Estimated by a model fitted to DFT

At the ML-HSE06 level, the Ga_Si–Si_Hf complex in zircon-type hafnium(IV) silicate shows an association energy ((Ga_Si–Si_Hf)⁺¹ formed from Ga_Si⁰ + Si_Hf⁺¹, positive means attraction) of 1.06 eV. According to ML-predicted HSE06, Na on Cu's site next to S on O's site in Cu2O (space group Pn-3m) (remark: shallow levels aren't counted) has a donor level (+1/0) above Ev of 0.32 eV. At the estimated HSE06 level, Ba on Si's site next to interstitial Cu in diamond cubic Si (space group Fd-3m) (remark: shallow levels aren't counted) shows a donor level (+1/0) above Ev of 0.65 eV. At the ML-predicted HSE06 level, Ba on Si's site next to interstitial F in zinc-blende SiGe (space group F-43m) (an ordered alloy) (remark: shallow levels aren't counted) shows a double acceptor level (−1/−2) above Ev of 1.07 eV.